Machine-learning estimates for materials that may not exist (not first-principles results):

ML-r²SCAN+rVV10 predicts that Y4TeSe3 [P63mc] has an interband ε2 at 5 eV of 6.90.
ML-r²SCAN predicts that CaCl3 [P21/m] has a first-order pressure coefficient of the electronic gap of -70 meV/GPa.